Properties predicted by machine learning for materials that may not exist (not calculations).

[ML-r2SCAN+U and HSE06] BaMg10CrO15 (R3): clamped-ion dielectric permittivity ε(∞) = 4.08
[ML-hybrid DFT (HSE06)] triclinic Ti3Lu4O12 (P-1): clamped-ion dielectric permittivity ε(∞) = 4.50
[ML-DFT (r2SCAN)] orthorhombic YGeTaO6 (Pna21): clamped-ion dielectric permittivity ε(∞) = 4.39
[ML-DFT (r2SCAN)] monoclinic RhNa2KI6 (C2): clamped-ion dielectric permittivity ε(∞) = 4.12
[ML-HSE06, on the structure from r2SCANh] triclinic Zn2CdMgP4 (P-1): optical dielectric constant ε∞ calculated with HSE06 = 10.8
[ML-hybrid DFT (HSE06)] Ti6TaV3O22 (P1): clamped-ion dielectric permittivity ε(∞) = 5.19
[ML-r2SCAN and HSE06] rhombohedral CoZnMg14O16 (R32): clamped-ion dielectric permittivity ε(∞) = 3.11
[ML-DFT (r2SCAN)] monoclinic MoSb2O7 (P21/c): clamped-ion dielectric permittivity ε(∞) = 5.26